Estimates for ideal, clean interfaces

film of cubic YMg(110) on cubic LuRh₂(110) by ML-predicted r2SCAN+rVV10 → ideal work of separation 3.6 J/m2
film of cubic ScSe(100) on trigonal MgO₂H₂(0001) by ML-predicted r2SCAN+rVV10 (remark: this method failed a lab check: work of separation) → ideal work of separation 0.3 J/m2
film of monoclinic CuAl(001) on cubic AgCl(100) by ML-predicted r2SCAN+rVV10 (remark: this method failed a lab check: work of separation) → ideal work of separation 1.5 J/m2
film of body-centered cubic Mo(110) on half-Heusler YPtSb(100) by ML-predicted r2SCAN+rVV10 (remark: this method failed a lab check: work of separation) → ideal work of separation 2.7 J/m2
film of tetragonal Nb₅Se₄(100) on cubic ZnSe(110) by ML-predicted r2SCAN+rVV10 (remark: this method failed a lab check: work of separation) → ideal work of separation 0.2 J/m2
film of tetragonal Hf₂Ge(211) on tetragonal BaNb₇O₉(001) by ML-predicted r2SCAN+rVV10 → ideal work of separation 1.7 J/m2
Fm-3m Ir(100) on P63mc GaN(11-20) by ML-predicted r2SCAN+rVV10 (remark: this method failed a lab check: work of separation) → ideal work of separation 3.2 J/m2
film of tetragonal TiAl₃(001) on full-Heusler Co₂FeAl(110) by ML-predicted r2SCAN+rVV10 → ideal work of separation 3.9 J/m2
film of cubic LaPd₃(111) on cuprite Cu₂O(111) by ML-predicted r2SCAN+rVV10 (remark: this method failed a lab check: work of separation) → ideal work of separation 2.4 J/m2
Pmn21 Ag3AsS4(010) on F-43m AlP(111)B by ML-predicted r2SCAN+rVV10 → ideal work of separation 1.6 J/m2
film of tetragonal Nb₄O₅(101) on trigonal HfTe₂(0001) by ML-predicted r2SCAN+rVV10 → ideal work of separation 1.1 J/m2
Hf(0001) on Ga₂O₃(100) (β-gallia structure) by ML-predicted r2SCAN+rVV10 (remark: this method failed a lab check: a work of adhesion's change between two substrates) → ideal work of separation 2.2 J/m2
film of β-ThCl₄(001) on orthorhombic Sr₃As₄(110) by ML-predicted r2SCAN+rVV10 → ideal work of separation 0.7 J/m2
Fd-3m TiW(100) [bcc (100)] on Pm-3m HoRh(100) by ML-predicted r2SCAN+rVV10 → ideal work of separation 4.6 J/m2
film of monoclinic Ir₄Si₅(001) on orthorhombic InPO₄(010) by ML-predicted r2SCAN+rVV10 (remark: this method failed a lab check: work of separation) → ideal work of separation 1.8 J/m2
film of trigonal Ti₂O(011̄1) on orthorhombic KO(111) by ML-predicted r2SCAN+rVV10 (remark: this method failed a lab check: work of separation) → ideal work of separation 0.3 J/m2